# A fitted model's guesses for materials that may not exist

[ML-r2SCAN and r2SCAN+rVV10] Bi2La3Se6Y3 (R3c, no. 161): electronic contribution to the dielectric constant = 10.9
[ML-r2SCAN] Li4PaS4 (C2/m, no. 12): electronic contribution to the dielectric constant = 4.61
[ML-HSE06] CeCs2PbSe4 (P2/m, no. 10): electronic contribution to the dielectric constant = 6.31
[ML-HSE06, on the structure from r2SCAN+U+rVV10] EuFrO2 (P63/mmc, no. 194): electronic contribution to the dielectric constant = 3.91
[ML-r2SCAN] ordered Cd0.75Zn0.25S (I-42m, no. 121): ε_∞ (r2SCAN) = 5.50
[ML-r2SCANh] GaIn2P3 (I-4m2, no. 119): electronic contribution to the dielectric constant = 9.0
[ML-r2SCAN] La4Sc2Se18Sn9 (P-6m2, no. 187): electronic contribution to the dielectric constant = 12.7
[ML-r2SCAN] Zn2Ga2W3MoS16 (Cmm2): ε_∞ (r2SCAN) = 6.05
[ML-r2SCAN] B3BaHgS6 (P-1, no. 2): electronic contribution to the dielectric constant = 4.69
[ML-r2SCAN] rubidium metatitanate (C2/m, no. 12): ε_∞ (r2SCAN) = 2.92
[ML-HSE06] Al4La2PdSe10Sr (P-1, no. 2): electronic contribution to the dielectric constant = 6.36
[ML-HSE06, on the structure from r2SCAN+U] FeLi2O12ScSi4 (C2, no. 5): electronic contribution to the dielectric constant = 3.03
[ML-HSE06] BiNbO6Ti (Pna21, no. 33): electronic contribution to the dielectric constant = 5.68
[ML-HSE06] In2PbS4 (Pnma, no. 62): electronic contribution to the dielectric constant = 8.4
[ML-r2SCAN] CuGaTe4Zn2 (I-42m, no. 121): ε_∞ (r2SCAN) = 9.3
[ML-HSE06] ordered KAl2Ge0.5Si0.5As (P3m1, no. 156): electronic contribution to the dielectric constant = 8.7